Machine-learning estimates for known or invented materials:

Calculations on tetragonal Cu6GeW2C2 (P4/mmm) with ML-r2SCAN meta-GGA yield a K0 of 201 GPa.
With ML-r²SCAN+rVV10, we obtain for a neutral O vacancy (VO) in trigonal strontium beryllium oxide SrBe3O4 (P-3m1) (O-rich limit) an energy of formation of 7.1 eV.
Calculations on monoclinic Sc2GeO5 (C2/c) with ML-r2SCAN meta-GGA yield an optical dielectric constant of 3.7.
With ML-HSE06+SOC, we obtain for GaAsSb (Sb content 75%)/Hg0.125Mg0.875S0.5625Se0.4375 on a (001) InP substrate (remark: this method failed a lab check) a conduction band lineup (Hg0.125Mg0.875S0.5625Se0.4375 measured from GaAs0.25Sb0.75) of 0.0 eV.
With ML-r²SCAN with HSE06 band edges, we obtain for Ge vacancy in Sr2SnGeAs4 (C2/m) (in the growth that favours it most) (remark: further charges may be stable) a formation energy with the Fermi level at midgap of 1.1 eV.
Calculations on the (010) facet of orthorhombic Zn3In2GaAs3Te3 (Pmm2) with ML-r²SCAN+rVV10 yield a surface energy γ of 0.5 J m-2.
Calculations on Sr vacancy diffusion in monoclinic Sr2Ta6O15(TeO3)2 (C2/m) (ion charge: 2, path: the easiest) with ML-HSE06 on a learned potential's paths yield a migration barrier Em of 3.1 eV.
Calculations on migration of the Ag interstitial in tetragonal silver cobalt tin sulfide Ag2CoSnS4 (I-42m) (ion charge: 1, path: the easiest) with ML-HSE06 on a learned potential's paths yield a migration barrier Em of 0.1 eV.
With ML-r²SCAN+rVV10, we obtain for the monolayer WSi2N4/HfSiS interface an ideal work of separation (unrelaxed) of 0.3 J m-2.
With ML-r2SCAN meta-GGA, we obtain for Sc2BaSi2O8 (P-4m2) a ΔEf of -3.4 eV per atom.
Calculations on orthorhombic scandium zirconium molybdenum oxide Sc2ZrMoO8 (Cmmm) with ML-HSE06 hybrid DFT yield an optical dielectric constant of 4.9.
Calculations on KCl(001) with a Cd(0001) overlayer with ML-r²SCAN+rVV10 with HSE06 band edges yield a Schottky barrier Φn of 2.8 eV.